Surrogate-model predictions for possibly hypothetical materials (not calculations)

Crystal & Method & Remark & ε(0) \\
\hline
melt-quenched amorphous lithium phosphorus oxide (Li0.79P0.21O0.92) & ML-r2SCAN & a learned potential made the glass & 7.37 \\